Q: What does ML-r2SCAN+rVV10 give for a-(WO3)0.64(B2O3)0.124(ZrO2)0.236 (remark: a learned potential made the glass)?
A: The density is 4.9 g/cm³.

Task: estimate the ML-DFT (r2SCAN) result for Zr62Ti38 metallic glass (at.%) (remark: a learned potential made the glass).
Answer: density 5.9 g/cm³

Q: What does ML-DFT (r2SCAN) give for Fe73Si16B4P7 metallic glass (at.%) (remark: a learned potential made the glass)?
A: The density is 6.9 g/cm³.

Task: estimate the ML-r2SCAN+rVV10 result for amorphous As15La14Te71 (remark: a learned potential made the glass).
Answer: density 5.6 g/cm³

Q: What does ML-r2SCAN+rVV10 give for a-(SiO2)0.702(Al2O3)0.113(B2O3)0.077(TiO2)0.107 (remark: a learned potential made the glass)?
A: The density is 2.4 g/cm³.

Q: What does ML-r2SCAN+rVV10 give for a-Bi8As24Se68 (at.%) (remark: a learned potential made the glass)?
A: The density is 4.7 g/cm³.

Task: estimate the ML-r2SCAN+rVV10 result for amorphous Zn70W21Ge9 oxide (remark: a learned potential made the glass).
Answer: density 5.9 g/cm³

Q: What does ML-r2SCAN+rVV10 give for a-(In2O3)0.609(Al2O3)0.13(SnO2)0.261 (remark: a learned potential made the glass)?
A: The density is 6.4 g/cm³.